Estimated by a model fitted to DFT

MoC(10-10)/MnPt(110) stack / ML-estimated r²SCAN+rVV10 / work of separation W_sep: 3.88 J/m²
Y3GaO6(110)/rhombohedral GeTe(11-20) stack / ML-estimated r²SCAN+rVV10 / work of separation W_sep: 0.65 J/m²